Q: What does ML-HSE06 with spin-orbit coupling give for Nb3Mg2Y8Te3As10 (space group P1)?
A: The predicted band gap is 0.12 eV.

Task: estimate the ML-DFT-HSE06 result for TbSBr (space group P21/c) (remark: 4f levels left out).
Answer: predicted band gap 3.72 eV

Task: estimate the ML-DFT-HSE06 result for TlLiRb2Cl6 (space group Fm-3m).
Answer: predicted band gap 2.92 eV

Q: What does ML-DFT-HSE06 give for Pd12Ag8Zn10Zr5Hf5 (space group P4/mmm)?
A: The predicted band gap is 0.00 eV.

Task: estimate the ML-DFT-HSE06 result for TiZr26O54 (space group Fm-3m).
Answer: predicted band gap 4.44 eV

Q: What does ML-DD-RSH-CAM with spin-orbit coupling give for ZnHgS2 (space group P3m1)?
A: The predicted band gap is 1.82 eV.

Task: estimate the ML-DFT-HSE06 result for Na2Pt3O8 (space group C2/m).
Answer: predicted band gap 0.07 eV

Task: estimate the ML-DFT-HSE06 result for InBi2Se4I (space group C2/m).
Answer: predicted band gap 1.65 eV

Task: estimate the ML-DFT-HSE06 result for Hf2TeO6 (space group P1).
Answer: predicted band gap 4.19 eV

Q: What does ML-DFT-HSE06 give for YCu5O4 (space group P2/c)?
A: The predicted band gap is 2.14 eV.

Task: estimate the ML-DFT-HSE06 result for FeTlF4 (space group P2_1/m).
Answer: predicted band gap 3.86 eV

Q: What does ML-DD-r2SCANH give for Am2Pt2O7 (space group Fd-3m)?
A: The predicted band gap is 1.89 eV.

Task: estimate the ML-DFT-HSE06 result for K2LaCuSbP5 (space group P-4m2).
Answer: predicted band gap 0.48 eV

Q: What does ML-DFT-HSE06 give for Na2Si3B12 (space group P4_2/mmc)?
A: The predicted band gap is 1.54 eV.

Q: What does ML-DFT-HSE06 give for V3Sn2LiO10 (space group P2_1/c)?
A: The predicted band gap is 2.60 eV.

Task: estimate the ML-G0W0 with spin-orbit coupling result for ThCu2Rb2Se4 (space group C2/m).
Answer: predicted band gap 1.72 eV